Q: What does ML-r²SCAN with HSE06 band edges give for a lanthanum-on-aluminum antisite defect ($\mathrm{La_{Al}}$) in monoclinic AlLa$_{2}$N$_{3}$ in No. 15 (remark: further charges may be stable)?
A: The (0/+1) charge transition level above the VBM is 0.57 eV.

Task: estimate the ML-DD-RSH-CAM result for indium-site tin ($\mathrm{Sn_{In}}$) in monoclinic In$_{2}$MoO$_{10}$Te$_{2}$ in No. 14 (remark: further charges may be stable).
Answer: (0/+1) charge transition level above the VBM 3.56 eV

Q: What does ML-r²SCAN+rVV10 with HSE06 band edges give for interstitial H in Te2O3F2 in P-1 (remark: further charges may be stable)?
A: The (0/+1) charge transition level above the VBM is 3.43 eV.

Task: estimate the ML-DD-RSH-CAM result for Se on As's site in B6As in R-3m (remark: further charges may be stable).
Answer: (0/+1) charge transition level above the VBM 2.53 eV

Task: estimate the ML-DD-RSH-CAM result for a calcium interstitial ($\mathrm{Ca_{i}}$) in trigonal CaTe in No. 154 (remark: further charges may be stable).
Answer: (0/+1) charge transition level above the VBM 2.55 eV

Q: What does ML-DD-RSH-CAM give for a missing oxygen atom ($\mathrm{v_{O}}$) in tetragonal TiHfAg$_{2}$O$_{5}$ in No. 139 (remark: further charges may be stable)?
A: The (0/+1) charge transition level above the VBM is 2.93 eV.

Task: estimate the ML-r²SCAN with HSE06 band edges result for a beryllium interstitial ($\mathrm{Be_{i}}$) in rhombohedral BeSrAsF in No. 146 (remark: further charges may be stable).
Answer: (0/+1) charge transition level above the VBM 1.70 eV

Task: estimate the ML-HSE06 result for Lu on Pd's site in LuRbPdSe3 in P212121 (remark: further charges may be stable).
Answer: (0/+1) charge transition level above the VBM 1.39 eV

Task: estimate the ML-HSE06 result for an oxygen interstitial ($\mathrm{O_{i}}$) in tetragonal MnO$_{2}$ in No. 141 (remark: further charges may be stable).
Answer: (0/+1) charge transition level above the VBM 1.01 eV

Task: estimate the ML-DD-RSH-CAM result for antisite K on the Mn sublattice (KMn) in MnKO4 in #14 (remark: further charges may be stable).
Answer: (0/+1) charge transition level above the VBM 3.05 eV

Task: estimate the ML-HSE06 result for magnesium-site iron ($\mathrm{Fe_{Mg}}$) in orthorhombic VMg$_{2}$N$_{3}$ in No. 36 (remark: further charges may be stable).
Answer: (0/+1) charge transition level above the VBM 1.89 eV

Q: What does ML-DD-RSH-CAM give for selenium-site phosphorus ($\mathrm{P_{Se}}$) in hexagonal MgSe in No. 186 (remark: further charges may be stable)?
A: The (0/+1) charge transition level above the VBM is 1.39 eV.